Estimates, from a fitted model

The ML-estimated thermal conductivity of Sc1.2Yb0.8Ge2N7 has a value of 1.52 W/(m K). The ML-estimated thermal conductivity of BaCaSc4O8 (Imm2) has a value of 2.93 W/(m K).